Throughout this document, values are a machine-learned model's estimates of what the named functional would produce, not calculations or measurements. Some random noise has been added.

[estimated r2SCAN] The bulk-to-interface transfer energy (dopant energy at the best interface site minus that in the semiconductor) for interstitial Au at the interface of Mo3Ge on Si(111) (remark: an idealized interface) is -2.6 eV.
Using estimated r2SCAN, we find that the impurity-modified work of separation for Ti-ended Ti5Si3(0001) (Mn5Si3 structure) coated with Ag(111), with 2.1e14 Si atoms per square centimetre at the boundary (remark: not checked against measurements) is 1.84 J/m².
If you need the neutral-pair binding energy (positive when the pair is more stable than its separate neutral parts) for Bi occupying one As site next to Ge on the In sublattice in InGaAs2 (P-4m2), estimated HSE06 gives 0.5 eV.
For reference, the estimated HSE06 association energy (energy released on pairing, with all species neutral) for SiGe, ordered as zinc blende (the real alloy is random) with Y at a site normally held by Ge sitting right next to the Pd_i defect is about 2.15 eV.
Q: What is the estimated HSE06 defect-pair binding energy for a pair of adjacent defects in θ-Al2O3 comprising the Sb_O substitutional defect and interstitial Cr (remark: all defects neutral)? A: about 4.15 eV.
The value we adopt for the estimated r2SCAN interfacial segregation energy (energy at the preferred interface site, taking the semiconductor interior as zero) of Sn at a site normally held by Ge at the plane of contact between Mo and Ge(111) (remark: an idealized interface) is -0.05 eV.
According to estimated r2SCAN, the segregation energy (best interface site versus semiconductor bulk, negative values favour pile-up) for the Ta_i defect in the interfacial region of PtSn2/Si(001) (remark: an idealized interface) equals -1.53 eV.
Density functional theory with estimated HSE06 puts the pair binding energy (energy of the isolated neutral defects minus that of the neutral pair) for substitutional Ag with substitutional Ta as its nearest neighbour in germanium at 1.46 eV.
Estimated HSE06 binding energy (cost of moving the two defects far apart, all species neutral) for a complex of the Bi_O substitutional defect and the Bi_O substitutional defect at nearest-neighbour separation in HfZrO4: 1.4 eV.
Property: pair binding strength (energy by which the neutral pair lies below its separate neutral constituents); system: C at an interstitial site and Ta occupying one In site on neighbouring sites in InP; estimated HSE06 value: 3.1 eV.
